Machine-learning estimates, not calculations

Formula, Symmetry, Case, Functional, Result
quartz-type GeO2, -, substitutional Cu on the Ge site and Sn occupying one Ge site on neighbouring sites, ML-estimated HSE06, binding energy when E_F lies at the host's own trapped hole's level 0.33 eV
hexagonal La2O3, -, Br atom occupying an O site paired with Ge replacing a La atom, ML-estimated HSE06, binding energy (positive if they attract) (between neutral defects) 3.15 eV
beta-Si3N4, P63/m, Ti on the Si sublattice adjacent to substitutional Nb on the Si site, estimated HSE06, fixed-charge binding energy for Nb_Si(0) + Ti_Si(0) → Nb_Si–Ti_Si(0) 0.61 eV
rock-salt MgO, -, extra N atom between lattice sites in the first coordination shell of a single Cd atom replacing Mg, ML-predicted HSE06, binding energy in the neutral charge state 0.17 eV
zinc-blende AlAs, F-43m, first-neighbour pair formed by the Nb_Al substitutional defect and Ga substituting for Al, ML-predicted HSE06, binding energy (positive if they attract) (between neutral defects) 0.07 eV
zinc-blende GaSb, F-43m, "W on Ga's site next to interstitial vanadium (V, which isn't a vacancy)", estimated HSE, "binding energy of the complex (n-type limit, EF = Ec, positive if bound) 0.75 eV"
"In0.5Ga0.5As, with In and Ga in alternate (001) planes (the real alloy is mostly random)", -, potassium on the gallium site paired with a Cu_i interstitial, estimated HSE06, binding energy evaluated at mid-gap 0.77 eV
monoclinic HfO2, -, Al atom occupying a Hf site paired with a missing Hf atom, surrogate HSE06, defect-pair binding energy for Al_Hf(-1) + v_Hf(-2) → Al_Hf–v_Hf(-3) 0.76 eV
bixbyite In2O3, -, interstitial Mn atom and a vacancy left by a missing In atom on neighbouring sites, ML-estimated HSE06, complex binding energy with E_F at the host's own trapped hole's level 1.2 eV
4H-SiC, P63mc, Pt on Si's site next to a vacancy of Si, surrogate HSE06, defect-pair binding energy for Pt_Si(0) + v_Si(-1) → Pt_Si–v_Si(-1) 1.01 eV
α-quartz SiO2, -, Ag at a site normally held by Si immediately neighbouring the Y_Si substitutional defect, ML-predicted HSE06, binding energy (positive if they attract) (Ag_Si(-1) + Y_Si(0) → Ag_Si–Y_Si(-1)) 1.76 eV
2H-MoS2, P63/mmc, Zr at a site normally held by Mo adjacent to Sc on the Mo sublattice, ML-predicted HSE06, binding energy with pair and constituents neutral 0.01 eV
monoclinic ZrO2, -, Cu interstitial beside C on the O site, ML-predicted HSE06, binding energy (positive if they attract) (Fermi level at the conduction band's bottom) 0.53 eV
α-GaN, -, one C atom in place of a host N atom in the first coordination shell of one Hf atom in place of a host Ga atom, surrogate HSE06, complex binding energy with E_F at the valence band's top -0.29 eV
wurtzite BeO, -, 1NN complex of substitutional Te on the O site with substitutional P on the Be site, ML-HSE06, reaction energy gain for P_Be(-1) + Te_O(0) → P_Be–Te_O(-1) 1.97 eV
zinc-blende GaAs, F-43m, As on Ga's site next to interstitial Cl, surrogate HSE06, binding energy when E_F lies at the valence band's top -0.14 eV